Estimates for ideal, clean interfaces

Calculations on a VIr3(100)/BiO2(100) stack with estimated r²SCAN+rVV10 (remark: this method failed a lab check: work of separation) yield a work of separation of 3.95 J/m2.

Calculations on a RuP2(001)/Ag2SO4(001) stack with estimated r²SCAN+rVV10 yield a work of separation of 1.45 J/m2.

Calculations on a Ti3B4(001)/Sn(100) stack with estimated r²SCAN+rVV10 yield a work of separation of 2.82 J/m2.

With estimated r²SCAN+rVV10, we obtain for Pnnm CuSe2(010) on C2/m NbSb2(20-1) a work of separation of 0.72 J/m2.

With estimated r²SCAN+rVV10, we obtain for a SrPd2(110)/Cu2WS4(001) stack (remark: this method failed a lab check: work of separation) a work of separation of 1.31 J/m2.

Calculations on a film of CuPd(110) on corundum-structured Al2O3(0001) with estimated r²SCAN+rVV10 (remark: this method failed a lab check: a work of adhesion's change between two substrates) yield a work of separation of 1.39 J/m2.

With estimated r²SCAN+rVV10, we obtain for a Ba2ZrS4(001)/AcOBr(001) stack a work of separation of 0.22 J/m2.

Calculations on a film of Pb(001) on VB(111) with estimated r²SCAN+rVV10 (remark: this method has passed no lab check, and failed one on pairs that react) yield a work of separation of 1.72 J/m2.

Calculations on a Nb3Sn(110)/Rh(100) stack with estimated r²SCAN+rVV10 yield a work of separation of 5.58 J/m2.

With estimated r²SCAN+rVV10, we obtain for a NaF(100)/AlInN2(010) [wurtzite (10-10)] stack a work of separation of 0.6 J/m2.

Calculations on a Ba2PdF6(100)/PtAs2(100) stack with estimated r²SCAN+rVV10 yield a work of separation of 0.83 J/m2.

With estimated r²SCAN+rVV10, we obtain for Pm-3m Ba3SnO(110) on R-3m Ba2NF(10-14) (remark: this method failed a lab check: work of separation) a work of separation of 0.53 J/m2.